Task: estimate the ML-r²SCAN+rVV10 result for a (010)-oriented orthorhombic gallium chromium oxide GaCrO$_{3}$ surface in Pna2$_{1}$, orthorhombic.
Answer: ionization potential 5.96 eV

Task: estimate the ML-r²SCAN+rVV10 result for a (100)-oriented zinc-blende MgTe surface.
Answer: ionization potential 6.03 eV

Q: What does ML-r2SCAN meta-GGA give for a (20$\bar{1}$)-oriented monoclinic Li$_{2}$CuSiO$_{4}$ surface in C2/c, monoclinic?
A: The ionization potential is 4.82 eV.

Q: What does ML-r2SCAN meta-GGA give for a (101)-oriented monoclinic BaTi$_{2}$TeO$_{8}$ surface in C2/m, monoclinic?
A: The ionization potential is 7.00 eV.

Task: estimate the ML-r²SCAN+rVV10 result for a (110)-oriented tetragonal lithium gallium selenide LiGaSe$_{2}$ surface in I$\bar{4}$2d, tetragonal.
Answer: ionization potential 6.26 eV

Q: What does ML-r²SCAN+rVV10 give for a (201)-oriented orthorhombic barium zinc sulfide Ba$_{3}$ZnS$_{4}$ surface in Cmmm, orthorhombic?
A: The ionization potential is 4.36 eV.

Q: What does ML-r2SCAN meta-GGA give for a (111)-oriented monoclinic strontium gallium oxide SrGa$_{4}$O$_{7}$ surface in C2/c, monoclinic?
A: The ionization potential is 5.99 eV.

Task: estimate the ML-r²SCAN+rVV10 result for a (10$\bar{1}$1)-oriented rhombohedral mercury phosphide HgP$_{2}$ surface in R3m, rhombohedral.
Answer: ionization potential 5.14 eV

Task: estimate the ML-r2SCAN meta-GGA result for a (10$\bar{1}$0)-oriented trigonal indium gallium iron telluride In$_{3}$Ga$_{3}$FeTe$_{7}$ surface in P31m, trigonal.
Answer: ionization potential 4.97 eV

Q: What does ML-r²SCAN+rVV10 give for a (010)-oriented monoclinic gallium aluminum telluride GaAl$_{5}$Te$_{9}$ surface in Cm, monoclinic?
A: The ionization potential is 5.30 eV.

Task: estimate the ML-r²SCAN+rVV10 result for a (012)-oriented orthorhombic LiOH surface in Pcca, orthorhombic.
Answer: ionization potential 5.54 eV

Task: estimate the ML-r2SCAN meta-GGA result for a (0001)-oriented hexagonal magnesium chromium nitride Mg$_{3}$CrN$_{3}$ surface in P6$_{3}$/mmc, hexagonal.
Answer: ionization potential 3.04 eV

Q: What does ML-r2SCAN meta-GGA give for a (100)-oriented monoclinic HgYBiSiO$_{6}$ surface in C2, monoclinic?
A: The ionization potential is 6.33 eV.

Q: What does ML-r2SCAN meta-GGA give for the (112) surface of K2LiMg8Mn4As9 in P-1?
A: The ionization potential is 3.64 eV.

Q: What does ML-r2SCAN meta-GGA give for a (001)-oriented tetragonal sodium scandium oxide NaScO$_{2}$ surface in I4$_{1}$/amd, tetragonal?
A: The ionization potential is 4.61 eV.

Task: estimate the ML-r2SCAN meta-GGA result for the (110) surface of MgSn2O5 in P-1.
Answer: ionization potential 6.83 eV

Task: estimate the ML-r²SCAN+rVV10 result for the (0001) surface of NaMg4CdBTe7 in R3.
Answer: ionization potential 4.95 eV

Q: What does ML-r2SCAN meta-GGA give for a (10-3)-oriented surface of RaSiGe3O9 in P-1?
A: The ionization potential is 6.86 eV.

Q: What does ML-r2SCAN meta-GGA give for a (110)-oriented cubic C$_{3}$N$_{4}$ surface in Ia$\bar{3}$d, cubic?
A: The ionization potential is 8.28 eV.

Task: estimate the ML-r2SCAN meta-GGA result for the (11-23) surface of Th3C2N6 in R-3c.
Answer: ionization potential 4.24 eV

Q: What does ML-r2SCAN meta-GGA give for a (10$\bar{1}$0)-oriented trigonal KTh$_{2}$Si$_{6}$N$_{11}$ surface in P3$_{1}$21, trigonal?
A: The ionization potential is 4.20 eV.

Q: What does ML-r²SCAN+rVV10 give for a (10$\bar{1}$2)-oriented hexagonal Mg$_{3}$(BO$_{3}$)As surface in P6$_{3}$/mmc, hexagonal?
A: The ionization potential is 3.45 eV.

Q: What does ML-r2SCAN meta-GGA give for a (010)-oriented triclinic C$_{6}$H$_{7}$ClN$_{2}$O$_{2}$ surface in P$\bar{1}$, triclinic?
A: The ionization potential is 5.85 eV.

Q: What does ML-r²SCAN+rVV10 give for a (01$\bar{1}$2)-oriented trigonal RaGe$_{2}$TeSe$_{2}$ surface in P$\bar{3}$m1, trigonal?
A: The ionization potential is 4.16 eV.

Task: estimate the ML-r²SCAN+rVV10 result for a (100)-oriented cubic CsSiAsTe surface in P$\bar{4}$3m, cubic.
Answer: ionization potential 3.92 eV

Task: estimate the ML-r²SCAN+rVV10 result for a (010)-oriented monoclinic sodium zirconium sulfide Na$_{3}$ZrS$_{4}$ surface in P2/c, monoclinic.
Answer: ionization potential 4.98 eV

Q: What does ML-r²SCAN+rVV10 give for a (011)-oriented monoclinic calcium bismuth oxide CaBiO$_{3}$ surface in P2$_{1}$/c, monoclinic?
A: The ionization potential is 4.37 eV.

Task: estimate the ML-r2SCAN meta-GGA result for the (11-1) surface of Bi2Sn2O7 in Cc.
Answer: ionization potential 5.95 eV

Task: estimate the ML-r²SCAN+rVV10 result for a (11$\bar{2}$)-oriented triclinic V$_{7}$SbO$_{20}$ surface in P1, triclinic.
Answer: ionization potential 8.21 eV

Q: What does ML-r2SCAN meta-GGA give for the (010) surface of Sr3Fe2GeO12 in Cmce?
A: The ionization potential is 5.13 eV.

Q: What does ML-r2SCAN meta-GGA give for a (0001)-oriented rhombohedral praseodymium magnesium nickel oxide Pr$_{2}$MgNiO$_{6}$ surface in R$\bar{3}$, rhombohedral (remark: 4f levels left out)?
A: The ionization potential is 5.07 eV.

Task: estimate the ML-r2SCAN meta-GGA result for the (0001) surface of Cs2SnF6 in P-3m1.
Answer: ionization potential 8.31 eV